## HfPCa2O7 (C2)
ML-r2SCAN+U and HSE06 results
maximum energy harvesting figure of merit: 9.71 GPa

## Be4As2Te (I-4m2)
ML-r2SCAN+rVV10 and r2SCAN results
maximum energy harvesting figure of merit: 2.00 GPa

## KMnBe3F9 (P-6c2)
ML-DFT-r2SCAN results
maximum energy harvesting figure of merit: 0.28 GPa

## Sr2TmTaO6 (I-4)
ML-DFT-r2SCAN results
maximum energy harvesting figure of merit: 1.32 GPa